Estimates for ideal, clean interfaces

Calculations on dihafnium sulfide (0001) grown on zinc telluride (111)B with ML-r2SCAN+rVV10 (remark: this method failed a lab check: work of separation) yield a work of interfacial separation of 2.26 J/m2. Calculations on Nb3B4(001) grown on yttrium diboride (10-11) with ML-r2SCAN+rVV10 yield a work of interfacial separation of 3.59 J/m2. Calculations on vanadium aluminum carbide (0001) grown on vanadium nitride (100) with ML-r2SCAN+rVV10 yield a work of interfacial separation of 4.04 J/m2. Calculations on Zn(0001) on PtCoO2(11−20) (delafossite structure) with ML-r2SCAN+rVV10 (remark: this method has passed no lab check, and failed one on pairs that react) yield a work of separation (WoS) of 2.2 J/m2. With ML-r2SCAN+rVV10, we obtain for zirconium(10-10) grown on yttrium orthoaluminate (100) (remark: this method failed a lab check: work of separation) a work of interfacial separation of 2.29 J/m2. Calculations on Co(0001) on Ta-ended TaB2(0001) (aluminium diboride structure) with ML-r2SCAN+rVV10 (remark: this method has passed no lab check, and failed one on pairs that react) yield a work of separation (WoS) of 5.32 J/m2. With ML-r2SCAN+rVV10, we obtain for copper(II) sulfide (0001) grown on sodium iodide (100) (remark: this method failed a lab check: work of separation) a work of interfacial separation of 0.43 J/m2. With ML-r2SCAN+rVV10, we obtain for molybdenum phosphide (10-10) grown on silicon(110) (remark: this method failed a lab check: work of separation) a work of interfacial separation of 2.24 J/m2. Calculations on P4/mmm FeNi(001) on Im-3m K(111) with ML-r2SCAN+rVV10 yield a work of interfacial separation of 0.92 J/m2. With ML-r2SCAN+rVV10, we obtain for copper(111) grown on indium(110) a work of interfacial separation of 2.01 J/m2. With ML-r2SCAN+rVV10, we obtain for Pd3S(001) grown on Cu3Au(111) a work of interfacial separation of 2.33 J/m2. Calculations on chromium tetraboride (100) grown on Pd20Te7(11-20) with ML-r2SCAN+rVV10 yield a work of interfacial separation of 3.47 J/m2. With ML-r2SCAN+rVV10, we obtain for α-W(100) grown on potassium zinc fluoride (110) (remark: this method failed a lab check: work of separation) a work of interfacial separation of 1.64 J/m2. Calculations on Pb(001) on TaN-ended Ta2N(−12−11) (ε-Fe2N structure) with ML-r2SCAN+rVV10 (remark: this method has passed no lab check, and failed one on pairs that react) yield a work of separation (WoS) of 1.83 J/m2. With ML-r2SCAN+rVV10, we obtain for tungsten disilicide (001) grown on YbIn(110) a work of interfacial separation of 2.55 J/m2. With ML-r2SCAN+rVV10, we obtain for zirconium(0001) grown on zinc metasilicate (110) (remark: this method failed a lab check: work of separation) a work of interfacial separation of 2.6 J/m2.